Surrogate-model predictions

CuAu-I ordered In₀.₅Ga₀.₅As, Co interstitial adjacent to a vacant As site, an ordered alloy
functional: surrogate HSE06
E_b (Fermi level at the valence band maximum, isolated defects minus complex): 0.12 eV

zinc oxide (ZnO), Be interstitial adjacent to a S-on-O substitution
functional: ML-HSE06
E_b (neutral defects, isolated defects minus complex): 0.01 eV

gallium arsenide (GaAs), Na-on-Ga substitution adjacent to a C-on-As substitution
functional: ML-HSE06
E_b (neutral defects, isolated defects minus complex): 0.5 eV

HfO2 (Pca21), Mn on Hf's site next to Re on Hf's site
functional: surrogate HSE06
remark: shallow levels aren't counted
(3+/2+) defect level above the top of the valence band: 1.53 eV

beta-Ga2O3 (C2/m), Fe on Ga's site next to interstitial Cl
functional: ML-estimated HSE06
E_b ((Fe_Ga–Clᵢ) (q = 0) formed from Fe_Ga (q = 0) + Clᵢ (q = 0), isolated defects minus complex): 0.41 eV

germanium (Ge), interstitial K (Kᵢ) diffusion, singly positive
functional: ML-predicted r²SCAN
migration barrier: 1.31 eV

C (Fd-3m), Mg on C's site next to interstitial Cu
functional: ML-predicted HSE06
E_b ((Mg_C–Cuᵢ) (q = -1) formed from Mg_C (q = -2) + Cuᵢ (q = +1), isolated defects minus complex): 3.99 eV

hexagonal lanthanum oxide, interstitial Nb (Nbᵢ) diffusion, triply positive
functional: ML-estimated HSE06
migration barrier: 1.74 eV